Rough figures, taken from calculations and perturbed at random.

This section concerns the sulfur-scandium pair (S_C–Sc_Si) in 4H-SiC (remark: at or just beyond a band edge in HSE06), whose transition level above valence band (+1/-1) in approximate hybrid DFT (HSE06) is about 3.41 eV.
For lithium on the aluminum site (Li_Al) in wurtzite AlN (P6₃mc, hexagonal), approximate PBE0 gives the transition level above valence band (-1/-2) as about 2.32 eV.
If approximate DFT (r2SCAN) is used for Ga on Al's site next to interstitial H in alpha-Al2O3 (R-3c), the resulting transition level above valence band (+1/-1) is about 4.60 eV.
The short answer is that the approximate hybrid DFT (HSE06) transition level above valence band (+2/+1) for La on Hf's site next to Ti on Hf's site in HfSiO4 (I41/amd) is 0.19 eV.
If you need the transition level above valence band (+2/0) for the indium-hydrogen pair (In_Cd–Hᵢ) in zinc-blende CdTe (F-43m, cubic), approximate hybrid DFT (HSE06) gives 0.86 eV.
Going by approximate hybrid DFT (HSE06), the transition level above valence band (+1/0) for lithium on the beryllium site (Li_Be) in wurtzite BeO should be 0.23 eV.
Within approximate DFT (r2SCAN), the transition level above valence band (0/-2) for Si on Al's site next to Si on Al's site in wurtzite AlN (P63mc) (remark: at or just beyond a band edge in HSE06) comes to about 5.28 eV.
Approximate DFT (r2SCAN) transition level above valence band (+1/0) for the iron-lithium pair (Fe_Ga–Liᵢ) in beta-Ga₂O₃: 2.2 eV.
The approximate hybrid DFT (HSE06) result for the transition level above valence band (0/-1) of the gallium-indium pair (Ga_As–In_Ga) in zinc-blende GaAs (F-43m, cubic) is about 0.53 eV.
For a vacant carbon site (Va_C) in 4H-SiC (P6₃mc, hexagonal), the transition level above valence band (-1/-2) expected from approximate hybrid DFT (HSE06) is 3.0 eV.
[approximate DFT (r2SCAN)] The transition level above valence band (0/-2) for Mg on Hf's site next to Si on Hf's site in monoclinic HfO2 (P21/c) (remark: the host may rearrange around Mg_Hf–Si_Hf(0)) is 0.94 eV.
The short answer is that the approximate hybrid DFT (HSE06) transition level above valence band (+2/+1) for the gallium-vacancy pair (Ga_As–Va_As) in zinc-blende GaAs (F-43m, cubic) (remark: Ga_As–v_As can rearrange into a lower defect) is about 0.0 eV.
